Surrogate-model predictions

- garnet Y3Al5O12, interstitial S atoms [0]: ML-estimated HSE06 migration barrier 0.93 eV
- α-quartz GeO2, C on Ge's site next to a vacancy of O: ML-predicted HSE06 binding energy, neutral complex from neutral partners 0.21 eV
- zinc-blende InP, B_In substitution paired with K replacing an In atom: estimated HSE06 (remark: shallow levels aren't counted) -1/-2 level, VBM-referenced 0.72 eV
- rutile TiO2, nearest-neighbour configuration of Ga substituting for Ti and substitutional Y on the Ti site: surrogate HSE06 binding energy (positive if they attract) (Ga_Ti(-1) + Y_Ti(-1) → Ga_Ti–Y_Ti(-2)) -0.02 eV
- rutile SnO2, Ga_Sn-Mg_Sn complex: ML-HSE06 (remark: shallow levels aren't counted) +1/0 level, VBM-referenced 0.35 eV
- 2H-WSe2 [P63/mmc], nitrogen replacing a selenium atom beside substitutional hafnium on the tungsten sublattice: ML-estimated HSE06 energy gain upon Hf_W(-1) + N_Se(-1) → Hf_W–N_Se(-2) 0.06 eV
- β-Ga2O3, first-neighbour pair formed by the Mn interstitial and Sn at a site normally held by Ga: estimated HSE06 stabilization energy of the pair in Sn_Ga(+1) + Mn_i(+2) → Sn_Ga–Mn_i(+3) -0.94 eV
- CdTe, interstitial Br [+1], zinc-blende: ML-r2SCAN diffusion barrier 0.56 eV
- tetragonal SrTiO3, one Y atom in place of a host Ti atom adjacent to Ni at an interstitial site: estimated HSE06 binding energy for E_F pinned at the conduction band's bottom 0.02 eV
- ZrSiO4 [I41/amd], Ba_Zr substitutional defect and one O atom in place of a host Zr atom side by side: ML-predicted HSE06 (remark: shallow levels aren't counted) position of the -4/-5 level above the VBM 5.54 eV
- 4H-SiC, Sn on Si's site next to interstitial H: surrogate HSE06 E_B (neutral) 0.13 eV
- HfZrO4 [Pc], Zn-on-Hf substitution with Se on the O sublattice as its nearest neighbour, an ordered alloy: estimated HSE06 binding energy associated with Se_O(-2) + Zn_Hf(-2) → Se_O–Zn_Hf(-4) 0.94 eV
- GaSb, Zr substituting Ga and migrating via a Ga vacancy in the +1 charge state, zinc-blende: ML-predicted HSE06 migration barrier 1.98 eV
- zinc-blende ZnS, tin in place of one zinc atom next to a sodium atom at an interstitial site: ML-estimated HSE06 binding energy (positive if they attract) (Sn_Zn(+2) + Na_i(+1) → Sn_Zn–Na_i(+3)) -0.86 eV
- monoclinic HfO2, nearest-neighbour configuration of Mo occupying one Hf site and the C-on-O substitution: ML-predicted HSE06 binding energy (positive if they attract) (C_O(+2) + Mo_Hf(+1) → C_O–Mo_Hf(+3)) 0.91 eV
- bixbyite In2O3, complex of one K atom in place of a host In atom and a single Na atom replacing In at nearest-neighbour separation: estimated HSE06 binding energy (positive if they attract) (K_In(-2) + Na_In(-1) → K_In–Na_In(-3)) -0.06 eV
- ZnTe [F-43m], Pd(i) carrying total charge 0, zinc-blende: ML-r2SCAN migration enthalpy 0.4 eV
- alpha-Al2O3, C on Al's site next to Cu on Al's site: ML-HSE06 (remark: shallow levels aren't counted) ε(-5/-7) − E_V 7.61 eV
- wurtzite GaN, Si at a site normally held by N and Nb substituting for Ga side by side: surrogate HSE06 energy gain upon Nb_Ga(0) + Si_N(-1) → Nb_Ga–Si_N(-1) 0.56 eV
- silicon, interstitial nitrogen beside an iron atom at an interstitial site: ML-estimated HSE06 binding energy (positive if they attract) (Fermi level at mid-gap) 1.29 eV
- zinc-blende GaP [F-43m], nearest-neighbour configuration of a single C interstitial and one C atom in an interstitial position: surrogate HSE06 binding energy of the pair in charge state +2 2.01 eV
- monoclinic ZrO2, first-neighbour pair formed by interstitial N and the Mg-on-Zr substitution: ML-predicted HSE06 (remark: shallow levels aren't counted) thermodynamic +1/0 level above the valence band 1.66 eV
- In0.5Ga0.5As, with In and Ga in alternate (001) planes (the real alloy is mostly random), nearest-neighbour pair of an extra Fe atom between lattice sites and Ti at a site normally held by In: ML-HSE06 complex binding energy with E_F at mid-gap -0.18 eV
- fcc Cu, I on Cu moving with a neighbouring V_Cu: estimated r2SCAN migration barrier 0.85 eV
- alpha-quartz SiO2 [P3221], 1NN complex of As on the O sublattice with a single Cd atom replacing Si: ML-estimated HSE06 (remark: shallow levels aren't counted) thermodynamic charge transition level (+1/0) from the valence band 3.1 eV
- GaAs [F-43m], vacancy-mediated Ag_Ga (V_Ga partner) [-5], zinc-blende: estimated HSE06 diffusion barrier 1.95 eV
- wurtzite AlN, Ga_Al-Mo_Al pair: ML-estimated HSE06 equilibrium binding energy at the conduction band's bottom 0.02 eV
- C [Fd-3m], vacancy-mediated Zn diffusion, diamond-cubic, on C's site, paired with a vacancy of C, charge -2: ML-predicted HSE06 migration barrier 8.54 eV
- Sc2O3, +2 state of the Mn interstitial, bixbyite: estimated r2SCAN long-range migration barrier 1.11 eV
- 2H-WS2 [P63/mmc], Na_i interstitial beside a Fe atom occupying a W site: ML-estimated HSE06 (remark: shallow levels aren't counted) depth of the +1/-1 level below the CBM 1.06 eV
- germanium, vacancy-assisted P on Ge sites (with V_Ge) in the -2 charge state: ML-HSE06 kinetic barrier to long-range diffusion 1.36 eV
- beta-Si3N4, nearest-neighbour pair of the Si monovacancy and an extra Cr atom between lattice sites: ML-HSE06 defect-pair binding energy for v_Si(-3) + Cr_i(+1) → v_Si–Cr_i(-2) 5.48 eV